Estimates from a network trained on simulations (not simulated directly).

AlGaAs (56.25% Al)/Si0.65625Ge0.25Sn0.09375 interface grown on Si0.25Ge0.75(001); ML-HSE06+SOC (remark: this method failed a lab check); hole barrier from the first layer into the second -0.44 eV
Pt3B in Cmcm; ML-DFT (r2SCAN); shear modulus 45.6 GPa
Ga19Sb14As7Se60 glass; an ML model of a learned potential; density 4.83 g/cm³
amorphous Ge33Si12Sb45Te10; an ML model of a learned potential; density 5.30 g/cm³
monolayer WS2 on Sb(0001); ML-r2SCAN+rVV10; unrelaxed work of separation 0.25 J/m²
Sr2HfS4 in Pbca; ML-DFT (r2SCAN); electronic permittivity 5.71
BaAl2Te4 in Cccm, no. 66; ML-PBEsol+U; static dielectric constant 9.8
Rb3BiS3 in P213, (210) surface, from the bulk band edges; ML-r2SCAN+rVV10; ionization energy 4.32 eV
amorphous Ta0.7Lu0.3O2.2 on GaN; ML-r2SCAN with hybrid band edges (remark: a learned potential made the glass; this method failed a lab check); electron barrier 1.50 eV
Au (111) contact to CaWO4 (112); ML-r2SCAN+rVV10 with HSE06 band edges (remark: this method failed a lab check); electron barrier 2.04 eV
Cu2InSi in P2_1/m, no. 11, neutral Vac_Si defect, under silicon-rich conditions; ML-DFT (r2SCAN); formation energy 0.64 eV
As41Si15Ga9S35 glass; ML-r2SCAN+D3 (remark: a learned potential made the glass); formation energy -0.27 eV/atom